The (001) facet of Cu3ThLaBaSb4 in I212121, No. 24 (from the bulk band edges) was studied in ML-DFT-HSE06, where its ionization potential (IP) equals 2.3 eV.
Within ML-r2SCAN+D4, PtAsS in R3m is found to have a shear modulus of 24 GPa.
Within ML-r2SCAN+rVV10, an isolated Ge solute atom in elemental bismuth (Bi) in R-3m, No. 166 is found to have an E_sol relative to the pure solute element of 0.7 eV.
Within ML-r2SCAN+rVV10, Pd (100)/Ba3GeO (010) (remark: this method failed a lab check) is found to have a work of interfacial separation of 1.8 J/m^2.
NpAg2K2S4 in C2/m, No. 12 was studied in ML-DFT-r2SCAN, where its conduction-band effective mass equals 8 m_0.
Within ML-DFT-r2SCAN, NaGa9Bi3AsRh6 in P1, No. 1 is found to have a predicted electronic band gap of 0.0 eV.
Within ML-r2SCAN+rVV10 with HSE06 band edges, the point defect Ta_Mo in molybdenum(IV) sulfide (MoS2) in P63/mmc, No. 194 (at the allowed chemical potentials that minimize its formation energy) (remark: further charges may be stable) is found to have a formation energy with the Fermi level at midgap of -0.4 eV.
Within ML-DFT-r2SCAN, a crystalline IrNi/a-Al2O3 stack, with 4.5 O/nm² at the interface (remark: a learned potential made the glass) is found to have a work of separation W_sep without relaxation of 1.6 J/m^2.
Within ML-DFT-r2SCAN, the (112) facet of SnGa2Sr5 in I4/mcm, No. 140 is found to have a work function Φ of 2.3 eV.
Ti(0001) on CaTiO3(001) (orthorhombic perovskite structure) was studied in ML-r2SCAN+rVV10 (remark: this method failed a lab check), where its work of separation (WoS) equals 2.8 J/m^2.
Within ML-r2SCAN+rVV10, an Au (001)/BaWO4 (101) stack (remark: this method failed a lab check) is found to have a work of separation (WoS) of 0.5 J/m^2.
NiTeO4 in P2/c was studied in ML-HSE06, on the structure from r2SCAN, where its optical dielectric constant equals 4.2.
Within ML-r2SCAN+rVV10, the neutral point defect V_Se in CuBaAsSe3 in P-3, No. 147 (selenium-rich environment) is found to have a defect formation energy of 1.6 eV.
Within ML-r2SCAN+rVV10 with HSE06 band edges, Ta2O5 (110) on Mg2Si (111) is found to have a barrier height for holes going from Ta2O5 to Mg2Si of -4.1 eV.
Within ML-DFT-r2SCAN, CuBiSe2 in R3m is found to have an E_f of -0.3 eV per atom.
Within ML-r2SCAN+rVV10, Pt2Si (100)/Pd2Si (10-10) (remark: this method failed a lab check) is found to have a work of interfacial separation of 3.1 J/m^2.
A neutral N vacancy in Sc7Nb22TaW3N33 in Cm (N-rich) was studied in ML-DFT-r2SCAN, where its defect formation energy equals 0.7 eV.
a TiGa3 contact to SiGe (001) was studied in ML-r2SCAN with HSE06 band edges (remark: this method failed a lab check), where its n-type SBH equals 0.6 eV.
Within ML-DFT-r2SCAN, the (001) facet of Co10Y11GeC8 in C2/c, No. 15 is found to have an E_surf of 1.5 J/m^2.
VGaF5 in P4/nmm was studied in ML-r2SCAN+U and HSE06, where its static ε_r equals 5.7.
Within ML-DFT-r2SCAN, Tl dissolved in Rh at 600 K is found to have a grain boundary segregation free energy of -0.8 eV.
Within ML-HSE06, on the structure from r2SCAN+U, SiV2O4 in Fd-3m, No. 227 is found to have an optical dielectric constant of 4.3.
Within ML-DFT-r2SCAN, Ti2CdCaO6 in Pm, No. 6 is found to have a m_h of 2.4 m_0.
La2BaSe4 in I-42d, No. 122 was studied in ML-r2SCAN and r2SCAN+rVV10, where its static ε_r equals 19.